According to ML-HSE06, on the structure from r²SCAN+U+rVV10, Cu2ZnO3 (Ima2) has a high-frequency dielectric constant of 4.9.